Predictions of a model fitted to DFT for possibly hypothetical materials (not calculations):

Ca8SbBi5 (space group I-4) by ML-r2SCAN+rVV10 → ΘD 190 K
Si7SnIr12 (space group P-62m) by ML-r2SCAN meta-GGA → ρλ product along the best axis 20.8 ×10⁻¹⁶ Ω m²
Ca8OsPtAu2 (space group P2/m) by ML-r2SCAN meta-GGA → smallest principal plasma frequency 1.85 eV
monoclinic PdZnS3 (space group C2/m) by ML-r2SCAN+rVV10 → phonon free energy at 100 K 38.4 meV/atom
orthorhombic LaNiSnH (space group Pnma) by ML-r2SCAN meta-GGA → N(EF) including spin-orbit coupling 0.433 per eV per atom
Ba5Ni3O12F (space group P63/m) by ML-r2SCAN+U → predicted smallest direct gap 0.71 eV
orthorhombic Cd2MgO3 (space group Imm2) by ML-r2SCAN meta-GGA → phonon free energy at 600 K -83 meV/atom
triclinic Y2Al2SiI2O7 (space group P-1), at a temperature of 300 K by ML-r2SCAN+rVV10 → phonon frequency below which 90% of the heat is carried 303 cm⁻¹